Estimated by a model fitted to DFT

The Ti_Hf substitutional defect next to Ta substituting for Hf in monoclinic HfO2 was studied in surrogate HSE06, where its reaction energy gain for Ta_Hf(-1) + Ti_Hf(-2) → Ta_Hf–Ti_Hf(-3) equals -0.31 eV.

Cd on Al's site next to interstitial O in corundum (Al2O3) was studied in ML-predicted HSE06, where its binding energy of the neutral pair equals 1.15 eV.